ML estimates.

Q: What does ML-r2SCAN+U give for SnHgTlF7 (Cmcm, orthorhombic)?
A: The formation energy is -2.30 eV per atom.

Q: What does ML-r2SCAN+rVV10 with HSE06 band edges give for a film of tetragonal Ta2Se(001) on orthorhombic Bi2SiO5(110) (remark: this method failed a lab check)?
A: The electron barrier is 1.62 eV.

Q: What does ML-r2SCAN+U give for the (110) surface of ScFe7(PO4)8 (P1)?
A: The surface energy is 0.50 J/m².

Q: What does ML-HSE06 give for SnZrS3 (R-3, rhombohedral)?
A: The electronic permittivity is 9.6.

Task: estimate the ML-r2SCAN result for the neutral point defect V(Cu) in dicopper antimonide (P4/nmm, tetragonal) (Cu-rich).
Answer: formation energy 0.05 eV

Q: What does ML-HSE06 give for the point defect V(H) in C8H5ClN2O (P21/c, monoclinic) (remark: further charges may be stable)?
A: The transition level above valence band (0/-1) is 2.32 eV.

Task: estimate the ML-r2SCAN+rVV10 result for La(001) on TiSi2(010) (C49 structure) (remark: this method failed a lab check).
Answer: work of separation 2.73 J/m²

Q: What does ML-HSE06+SOC give for InGaAs (In content 62.5%)/In0.0625Al0.9375As0.5625P0.4375 on a (110) GaAs substrate (remark: this method failed a lab check)?
A: The electron barrier from the first layer into the second is 0.45 eV.

Task: estimate the ML-r2SCAN result for a crystalline AgHf gate on ZrO2 (remark: a learned potential made the glass; this method failed a lab check).
Answer: effective work function 3.61 eV

Q: What does ML-r2SCAN+rVV10 give for Y2SrTe2S2 (P1, triclinic)?
A: The bulk modulus is 47.5 GPa.

Q: What does ML-r2SCAN, quasi-harmonic to first order give for Co3Y2Ge (P63/mmc, hexagonal)?
A: The mean linear thermal expansion at 300 K by r2SCAN is 13.6 10⁻⁶/K.

Task: estimate the ML model of a dielectric-dependent hybrid+SOC result for SrZr0.25Hf0.75O3/Ba0.5Sr0.5HfO3 on a (001) KNbO3 substrate (remark: this method failed a lab check).
Answer: hole barrier from the first layer into the second -0.05 eV

Q: What does an ML model of a learned potential give for a-Si0.7Al0.3O1.49N0.24?
A: The density is 2.49 g/cm³.

Task: estimate the ML-RPBE result for the (110) surface of SiNi (Pm-3m, cubic).
Answer: adsorption energy of N by RPBE 0.13 eV

Q: What does ML-r2SCAN give for Sn2LaSe2I3 (Cmcm, orthorhombic) (for T = 300 K)?
A: The isotopically pure lattice thermal conductivity is 0.68 W/(m K).

Q: What does ML-HSE06 give for As6H3N2O4 (P1, triclinic)?
A: The predicted band gap is 3.10 eV.

Task: estimate the ML-r2SCAN result for the (110) surface of PdLu (Pm-3m, cubic).
Answer: work function 3.47 eV

Q: What does ML-r2SCAN+U give for the neutral point defect V(O) in double perovskite RuCoY2O6 (O-rich)?
A: The formation energy is 4.60 eV.

Task: estimate the ML-r2SCAN+D4 result for the (010) surface of o-Mo9Se11.
Answer: surface energy 0.29 J/m²

Q: What does ML-r2SCAN give for a neutral Cu vacancy in Cu2CSe3 (P63mc) (Cu-rich)?
A: The formation energy is 0.03 eV.

Task: estimate the ML-r2SCAN result for PaGe7SbO19 (P321, trigonal).
Answer: mean electron effective mass 11.0 electron masses

Q: What does ML-r2SCAN+rVV10 give for CaMnC (P4/nmm)?
A: The shear modulus is 42.8 GPa.

Task: estimate the ML-r2SCAN result for AcTmO3 (Pnma, orthorhombic).
Answer: hole mass 1.94 m_e

Task: estimate the ML-r2SCAN result for the (001) surface of BPdAl (Imma, orthorhombic).
Answer: work function 4.50 eV

Task: estimate the ML-r2SCAN result for OsPuB4 (Pbam, orthorhombic).
Answer: shear modulus 198 GPa

Q: What does ML-r2SCAN give for Li3Be2PO4F4 (I-4, tetragonal) (for T = 300 K)?
A: The isotopically pure lattice thermal conductivity is 7.5 W/(m K).

Q: What does ML-r2SCAN give for the (10-10) surface of Y2CaNi3 (P63/mmc)?
A: The adsorption energy of N by r2SCAN is -1.99 eV.

Task: estimate the ML-r2SCAN result for BeAu on diamond(111).
Answer: interface energy 2.97 J/m²

Task: estimate the ML-r2SCAN result for a CuSc gate on HfO2, with 4.5 O/nm² at the interface (remark: a learned potential made the glass; this method failed a lab check).
Answer: effective work function 3.49 eV

Q: What does ML-r2SCAN+rVV10 give for Y2V5As3 (P-3m1)?
A: The formation energy is -0.77 eV per atom.

Task: estimate the ML-r2SCAN result for AsH4In4IBr4 (P21/m).
Answer: electronic permittivity by r2SCAN 5.64

Task: estimate the ML model of a learned potential result for amorphous Ta42Al40Y18 oxide.
Answer: density 5.72 g/cm³